crystal & symmetry & functional & ε(0) \\
\hline
Cs$_2$Sr$_2$Zr$_2$Se$_3$F$_8$ & R3m & ML-r2SCAN & 10 \\
HgSrNF & R3m & ML-r2SCAN & 9 \\
Sc$_2$O$_2$Te & C2/c & ML-r2SCAN & 24 \\
NdLuF$_6$ & P321 & ML-r²SCAN0 & 10 \\
BaMg2Sb2 & P-3m1 & ML-r²SCAN and r²SCAN+rVV10 & 14 \\
RaGe$_2$Se$_5$ & I422 & ML-r2SCAN & 9 \\
Al$_2$WN$_4$ & Fd$\bar{3}$m & ML-r2SCAN & 16 \\
AuAlF$_8$ & I$\bar{4}$ & ML-r2SCAN & 4.7 \\